Estimates from a network trained on simulations for possibly hypothetical materials (not simulated directly)

ML-r2SCAN+rVV10 gives La$_{3}$PdSe$_{2}$ (No. 139) an imaginary part of the interband dielectric function at 1.5 eV of 6.7.

ML-r²SCAN predicts that TiV$_{2}$WN (No. 123) has an imaginary part of the interband dielectric function at 1.5 eV of 30.1.

ML-r²SCAN predicts that ScPd2Ge2 (I4/mmm) has an imaginary part of the interband dielectric function at 1.5 eV of 16.4.

ML-r²SCAN predicts that Nb2Pd2Pt2ZnAl (P-4m2) has an imaginary part of the interband dielectric function at 1.5 eV of 24.6.

ML-r²SCAN gives ZrTi$_{2}$Ga$_{5}$NiPdPt (No. 189) an imaginary part of the interband dielectric function at 1.5 eV of 26.4.

ML-r²SCAN predicts that Mo$_{2}$Ta (No. 62) has an imaginary part of the interband dielectric function at 1.5 eV of 31.2.

ML-r²SCAN gives S$_{3}$Sn (No. 63) an imaginary part of the interband dielectric function at 1.5 eV of 5.34.

ML-r²SCAN gives BaLaNiZn (No. 38) an imaginary part of the interband dielectric function at 1.5 eV of 20.4.